ML-r²SCAN predicts that FePd6Ag [P4/mmm] has a plasma frequency of 5.63 eV.